Surrogate-model predictions

Q: What does ML-predicted hybrid DFT (HSE06) give for the complex formed by substitutional sodium on the hafnium site and substitutional fluorine on the oxygen site (Na_Hf–F_O) in monoclinic hafnium dioxide [P21/c]?
A: The binding energy (positive if they attract) (Fermi level at the conduction band's bottom) is 1.21 eV.

Q: What does ML-hybrid DFT (HSE06) give for the complex formed by substitutional phosphorus on the silicon site and substitutional magnesium on the silicon site (P_Si–Mg_Si) in zinc-blende silicon carbide?
A: The binding energy (positive if they attract) (Fermi level at the conduction band's bottom) is 1.02 eV.